{"compound": "Fe₃CdV₃NbO₁₂", "space_group": "C2, no. 5", "method": "ML-DFT-r2SCAN", "bulk modulus [GPa]": 176}
{"compound": "MgLi₂GeTe₄", "space_group": "P2₁/c, no. 14", "method": "ML-r2SCAN+rVV10", "isotopically pure average lattice thermal conductivity at 300 K (r2SCAN, BTE) [W/(m K)]": 1.65}
{"compound": "trigonal HfS₂(0001)/rhombohedral SmSI(0001) junction", "method": "ML-r2SCAN+rVV10", "remark": "this method failed a lab check", "work of interfacial separation [J m-2]": 0.20}
{"compound": "C6H7NO2Se", "space_group": "Pc", "system": "H vacancy", "method": "ML-DD-RSH-CAM", "remark": "further charges may be stable", "(0/−1) thermodynamic transition level above the valence band edge [eV]": 3.93}
{"compound": "fcc Cu(110)/ε-ZnO₂H₂(001) junction", "method": "ML-r2SCAN+rVV10", "remark": "this method failed a lab check", "work of interfacial separation [J m-2]": 1.30}
{"compound": "Cu₈AlZr₁₁Ge₇", "space_group": "P1, no. 1", "method": "ML-r2SCANh", "ΔEf [eV/atom]": -0.64}
{"compound": "NaLi3Ga8AsP3N16", "space_group": "I-4", "method": "ML-DFT-r2SCAN", "ΔEf [eV/atom]": -0.60}
{"compound": "single-layer WSe₂/a-Si₀.₉Y₀.₁O₁.₉₅ interface", "method": "ML-r2SCAN with hybrid band edges", "remark": "a learned potential made the glass; this method failed a lab check", "conduction-band edge of Si₀.₉Y₀.₁O₁.₉₅ above that of WSe₂ [eV]": 2.16}